| Crystal | Space group | System | Method | Remark | Result |
|---|---|---|---|---|---|
| HfAgIrLi | Pmmm | - | ML-r²SCAN | - | plasma frequency 5.1 eV |
| tetragonal CaPbF$_{4}$ (calcium lead fluoride) | P4/mmm | - | ML-HSE | - | estimated band gap 5.6 eV |
| cubic Mn | I$\bar{4}$3m | dilute solid solution of lanthanum | ML-r²SCAN | - | heat of solution from its element 1.4 eV |
| TiCu$_{2}$Al on top of GaP(001) | - | - | ML-r²SCAN | - | interface energy 0.8 J/m² |
| rhombohedral intermetallic Zr$_{8}$Pd | R$\bar{3}$ | (0001)-oriented surface | ML-r²SCAN | - | surface energy 1.6 J/m2 |
| rhombohedral Cs$_{3}$Ce$_{2}$H$_{2}$I$_{5}$Cl$_{2}$ | R3 | - | ML-HSE | - | estimated band gap 3.9 eV |
| PdGe on top of GaN(10$\bar{1}$0) | - | - | ML-r2SCAN with HSE06 band edges | this method failed a lab check | electron barrier 1.2 eV |
| triclinic CsC$_{2}$N$_{7}$O$_{6}$ | P$\bar{1}$ | evaluated at temperature T = 300 K | ML-r2SCAN+U | - | isotopically pure lattice thermal conductivity 0.8 W/(m K) |
| amorphous Si82Zr13Al5 oxynitride with 19% N | - | - | ML-r2SCAN with HSE06's shift | a learned potential made the glass; this method failed a lab check | estimated Tauc gap 4.6 eV |
| orthorhombic ZrNiS (zirconium nickel sulfide) | Cmcm | - | ML-r²SCAN | - | shear modulus 58 GPa |
| In$_{0.6875}$Ga$_{0.3125}$Sb/InAs heterostructure, (001) orientation, at the in-plane lattice constant of In$_{0.625}$Al$_{0.375}$Sb | - | - | ML-HSE06 + spin-orbit coupling | this method failed a lab check | hole barrier from the first layer into the second 0.3 eV |
| orthorhombic CPSF$_{5}$ | Pnma | - | ML-r2SCAN+rVV10 | - | estimated band gap 5.1 eV |
| cubic Al(110) on a trigonal Sm$_{2}$O$_{2}$S(01$\bar{1}$1) substrate, fit 2 | - | - | ML-r2SCAN+rVV10 with HSE06 band edges | this method failed a lab check; 4f levels left out | electron barrier 0.8 eV |
| monoclinic K$_{2}$Cu$_{2}$PtS$_{4}$ (potassium copper platinum sulfide) | C2/m | - | ML-r²SCAN | - | estimated band gap 0.0 eV |
| tetragonal PuNBr | P4/nmm | - | ML-r²SCAN | - | electron effective mass 4 m_e |
| orthorhombic FeAs$_{2}$(010) on monoclinic Al$_{2}$O$_{3}$(100) | - | - | ML-r2SCAN+rVV10 with HSE06 band edges | - | valence offset (film less substrate) 1.7 eV |
| triclinic C$_{19}$H$_{21}$ClSe$_{3}$ | P1 | - | ML-r2SCAN+rVV10 | - | estimated band gap 2.4 eV |
| trigonal Sr$_{7}$BeMn$_{16}$F$_{48}$ (strontium beryllium manganese fluoride) | P31m | - | ML-r²SCAN | - | estimated band gap 2.7 eV |
| YSbBrCl2 | P-1 | - | ML-r2SCAN+rVV10 | - | electron effective mass 0.8 m_e |
| Ama2 Sr2GeSe4(100) on Pbam Bi2Al4O9(100), fit 2 | - | - | ML-r2SCAN+rVV10 with HSE06 band edges | - | valence offset (film less substrate) 0.8 eV |
| monoclinic Mg$_{6}$SbP$_{3}$ | P2$_{1}$/m | - | ML-r2SCAN+rVV10 | without LO-TO splitting | highest zone-center phonon 384 cm-1 |
| hexagonal Re$_{4}$FeTiB$_{2}$ (rhenium iron titanium boride) | P$\bar{6}$m2 | (30$\bar{3}$1)-oriented surface | ML-r²SCAN | - | surface energy 3.1 J/m2 |
| monoclinic SrY$_{2}$Pd$_{2}$WO$_{10}$ | P2$_{1}$/c | - | ML-HSE06, on the structure from r2SCAN | - | electronic permittivity 6.1 |
| monoclinic La$_{10}$YCoGe$_{2}$ (lanthanum yttrium cobalt germanide) | C2/m | - | ML-r²SCAN | - | formation energy -0.3 eV/atom |
| GaAs0.875Sb0.125/Si0.6875Ge0.3125 on Ge(110) | - | - | ML-HSE06 + spin-orbit coupling | this method failed a lab check | electron barrier from the first layer into the second -0.2 eV |
| Na4Li2O | P-3m1 | neutral Na vacancy, Na-rich | ML-r²SCAN | - | formation energy 0.6 eV |
| triclinic intermetallic Ca$_{5}$Ga$_{4}$Sn | P$\bar{1}$ | (1 1 $\bar{1}$)-oriented surface | ML-r²SCAN | - | surface energy 0.7 J/m2 |
| ZnS$_{0.125}$Se$_{0.875}$/AlAs heterostructure, (001) orientation, at the in-plane lattice constant of In$_{0.375}$Ga$_{0.625}$As | - | - | ML-HSE06 + spin-orbit coupling | this method failed a lab check | electron barrier from the first layer into the second 0.2 eV |
| bilayer NbC$_{4}$O$_{4}$F(H$_{2}$O)$_{2}$ | - | - | ML-r2SCAN+rVV10 | this method failed a lab check | work of separation 0.36 J/m² |
| a-Nd$_{0.6}$Y$_{0.4}$O$_{1.5}$–GaN interface | - | - | ML-r2SCAN with hybrid band edges | a learned potential made the glass; this method failed a lab check; 4f levels left out | electron barrier 1.4 eV |
| amorphous Si52Co48 oxynitride with 47% N | - | - | ML-r²SCAN | a learned potential made the glass | static dielectric constant 10 |
| rhombohedral Cs$_{4}$ZnP$_{2}$ (cesium zinc phosphide) | R$\bar{3}$m | Rh substitutional on Zn, under the most favorable growth conditions for the defect | ML-r2SCAN+rVV10 with HSE06 band edges | further charges may be stable | formation energy with Fermi level in mid gap 1.0 eV |